# Learned estimates of DFT results for real and hypothetical materials

| Formula | Space group | Functional | Enthalpy of formation [eV atom⁻¹] |
|---|---|---|---|
| PbCoPuO6 | P-31c | ML-r2SCAN+U | -1.8 |